- BaPb3Br4F4 (space group P4mm, tetragonal): ML-r2SCAN and HSE06 highest infrared intensity among the vibrational modes 1048 km/mol
- Y2Co2GeC (space group Immm, orthorhombic): ML-DFT-r2SCAN largest magnetic moment from the spin density integrated over an atomic sphere 0.83 Bohr magnetons